Machine-learning estimates, not calculations

Compound  Method  Remark  Work of separation [J/m²]
orthorhombic Pd3B(010)/trigonal Ta2C(0001)  surrogate r2SCAN+rVV10  -  4.19
orthorhombic CoB(210)/tetragonal BaTe3(001)  surrogate r2SCAN+rVV10  this method failed a lab check: work of separation  1.04
hexagonal LaCu2(0001)/rhombohedral PdCoO2(01-15)  surrogate r2SCAN+rVV10  -  3.81
antifluorite Rh2P(110)/cubic Si(110)  surrogate r2SCAN+rVV10  this method failed a lab check: work of separation  3.43
hexagonal Ta4AlC3(0001)/monoclinic Pd7Se2(001)  surrogate r2SCAN+rVV10  -  4.13
tetragonal Fe2B(101)/orthorhombic Hf3AlN(001)  surrogate r2SCAN+rVV10  -  3.92
Fm-3m NbN(100) on C2/m Nb6C5(11-1)  surrogate r2SCAN+rVV10  -  2.9
cubic MgTe2(100)/monoclinic SrSiO3(11-1)  surrogate r2SCAN+rVV10  -  0.5
hexagonal Nb3S4(10-10)/cubic MgAu(110)  surrogate r2SCAN+rVV10  -  1.69
P4/mmm MnPt(110) on Cmcm DyCl3(001)  surrogate r2SCAN+rVV10  this method failed a lab check: work of separation  0.66
C-ended antiperovskite-structured Ti3AlC(111) covered by CoAl(110)  surrogate r2SCAN+rVV10  this method has passed no lab check, and failed one on pairs that react  4.06
cubic Sc4C3(110)/cubic Y2Ti2O7(110)  surrogate r2SCAN+rVV10  -  2.09
fcc Ag(110)/orthorhombic Sr3Sn2O7(100)  surrogate r2SCAN+rVV10  this method failed a lab check: work of separation  0.73
cubic YZn(110)/β-Mn-type Mo3Al2C(110)  surrogate r2SCAN+rVV10  -  3.53
cubic CdSe(110)/rhombohedral GeTe(11-20)  surrogate r2SCAN+rVV10  -  0.7
P4/mbm Hf3Si2(111) on Fm-3m Cu(100)  surrogate r2SCAN+rVV10  -  3.34
rhombohedral Bi2Te2S(0001)/palmierite-type Ba3V2O8(0001)  surrogate r2SCAN+rVV10  -  0.27
Fm-3m NbC(100) on Im-3m Li(110)  surrogate r2SCAN+rVV10  -  1.75
Fe2P-structured Pd2Si(0001) covered by Cu3Au(111)  surrogate r2SCAN+rVV10  this method has passed no lab check, and failed one on pairs that react  2.71
cubic ScS(100)/cubic Nb3Pt(100)  surrogate r2SCAN+rVV10  -  2.35
bcc Nb(110)/orthorhombic Ca2SnO4(101)  surrogate r2SCAN+rVV10  this method failed a lab check: work of separation  2.2
F-43m GaAs(110) on R-3m Bi2Se3(0001)  surrogate r2SCAN+rVV10  -  0.21
cubic Ir3Ge7(100)/cubic AgCl(100)  surrogate r2SCAN+rVV10  this method failed a lab check: work of separation  1.01
L12 ThRh3(100)/TaN(10-10) [P-6m2]  surrogate r2SCAN+rVV10  -  3.34